Output of a DFT surrogate for possibly hypothetical materials (not first-principles results)

We ran ML-DFT (r2SCAN) on Ni12Pb [P6/mmm] and found that its interband imaginary permittivity ε″ at 1 eV is 42.8.
We ran ML-DFT (r2SCAN) on CaMg2ZrZn18Ga2 [P4/mmm] and found that its interband imaginary permittivity ε″ at 1 eV is 66.
We ran ML-DFT (r2SCAN) on hexagonal Y-Fe-Cr compound Y$_2$Fe$_3$Cr [No. 194] and found that its interband imaginary permittivity ε″ at 1 eV is 38.0.
We ran ML-r2SCAN+rVV10 on orthorhombic BaSb$_2$Bi [No. 63] and found that its interband imaginary permittivity ε″ at 1 eV is 20.3.
We ran ML-DFT (r2SCAN) on monoclinic Hf$_6$C$_5$O [No. 12] and found that its interband imaginary permittivity ε″ at 1 eV is 8.2.
We ran ML-DFT (r2SCAN) on tetragonal Rh$_2$Pt$_4$Pd$_4$CuCa$_2$ [No. 115] and found that its interband imaginary permittivity ε″ at 1 eV is 52.5.
When orthorhombic Sr-Pd-In compound Sr$_4$PdIn$_3$ [No. 25] is calculated with ML-DFT (r2SCAN), the interband imaginary permittivity ε″ at 1 eV is 24.3.
We ran ML-DFT (r2SCAN) on BaLaSn10Pd2 [Imm2] and found that its interband imaginary permittivity ε″ at 1 eV is 55.1.
We ran ML-DFT (r2SCAN) on cubic OsCoInGe (osmium cobalt indium germanide) [No. 216] and found that its interband imaginary permittivity ε″ at 1 eV is 31.3.
When Rh5GaSn2 [Pbam] is calculated with ML-DFT (r2SCAN), the interband imaginary permittivity ε″ at 1 eV is 41.3.
When Ta3Zn2Al4 [C2/m] is calculated with ML-DFT (r2SCAN), the interband imaginary permittivity ε″ at 1 eV is 27.7.
We ran ML-DFT (r2SCAN) on rhombohedral LaCoGe$_5$Au$_5$ [No. 146] and found that its interband imaginary permittivity ε″ at 1 eV is 45.4.
When In5Ge2C [P21/c] is calculated with ML-DFT (r2SCAN), the interband imaginary permittivity ε″ at 1 eV is 45.1.
We ran ML-DFT (r2SCAN) on hexagonal CaBeGe (calcium beryllium germanide) [No. 187] and found that its interband imaginary permittivity ε″ at 1 eV is 4.67.
We ran ML-DFT (r2SCAN) on tetragonal Ca$_2$Pd$_3$PtSb$_4$ (calcium palladium platinum antimonide) [No. 115] and found that its interband imaginary permittivity ε″ at 1 eV is 33.0.
We ran ML-DFT (r2SCAN) on monoclinic CuGaAlMg$_2$Ba$_4$Sb$_6$ [No. 8] and found that its interband imaginary permittivity ε″ at 1 eV is 5.02.
When trigonal Ba-Zn-Cu-Ni compound Ba$_5$Zn$_9$CuNi [No. 156] is calculated with ML-DFT (r2SCAN), the interband imaginary permittivity ε″ at 1 eV is 34.5.
When rhombohedral Sc$_8$Zr$_7$N$_6$ (scandium zirconium nitride) [No. 166] is calculated with ML-DFT (r2SCAN), the interband imaginary permittivity ε″ at 1 eV is 30.0.
When orthorhombic Sr-Pd-Cd compound SrPdCd$_2$ [No. 63] is calculated with ML-DFT (r2SCAN), the interband imaginary permittivity ε″ at 1 eV is 32.9.
We ran ML-DFT (r2SCAN) on trigonal SbPt$_{14}$Au$_3$ [No. 164] and found that its interband imaginary permittivity ε″ at 1 eV is 57.
We ran ML-DFT (r2SCAN) on tetragonal Pt$_2$MgSi (platinum magnesium silicide) [No. 123] and found that its interband imaginary permittivity ε″ at 1 eV is 20.5.
When rhombohedral Ga$_2$Zn$_8$Al$_2$Nd$_4$Si$_7$ [No. 160] is calculated with ML-DFT (r2SCAN), the interband imaginary permittivity ε″ at 1 eV is 37.4.
We ran ML-DFT (r2SCAN) on tetragonal Sr-Ni-Zn compound SrNi$_4$Zn$_8$ [No. 139] and found that its interband imaginary permittivity ε″ at 1 eV is 23.4.
When tetragonal YCrMnC$_2$ (yttrium chromium manganese carbide) [No. 119] is calculated with ML-DFT (r2SCAN), the interband imaginary permittivity ε″ at 1 eV is 25.0.
When tetragonal BaIrBiAs (barium iridium bismuth arsenide) [No. 129] is calculated with ML-r2SCAN+rVV10, the interband imaginary permittivity ε″ at 1 eV is 11.9.
We ran ML-DFT (r2SCAN) on orthorhombic Sc-Nb-Ag-Pd compound Sc$_7$Nb$_3$Ag$_6$Pd$_6$ [No. 59] and found that its interband imaginary permittivity ε″ at 1 eV is 37.3.
When orthorhombic V-Ni-Sn compound V$_{12}$NiSn$_3$ [No. 47] is calculated with ML-DFT (r2SCAN), the interband imaginary permittivity ε″ at 1 eV is 44.9.
When monoclinic ordered Sc$_2$S$_{2.5}$Se$_{0.5}$ [No. 12] is calculated with ML-r2SCAN+rVV10, the interband imaginary permittivity ε″ at 1 eV is 0.260.
When rhombohedral Au$_{10}$Sn$_2$NbMn$_2$Ti [No. 166] is calculated with ML-DFT (r2SCAN), the interband imaginary permittivity ε″ at 1 eV is 44.3.
We ran ML-DFT (r2SCAN) on orthorhombic Sr-Co-Al compound SrCo$_2$Al$_3$ [No. 63] and found that its interband imaginary permittivity ε″ at 1 eV is 32.5.
When tetragonal Ta$_5$SiB$_2$ [No. 140] is calculated with ML-DFT (r2SCAN), the interband imaginary permittivity ε″ at 1 eV is 33.1.
When Ir6Zn5As [Immm] is calculated with ML-DFT (r2SCAN), the interband imaginary permittivity ε″ at 1 eV is 17.4.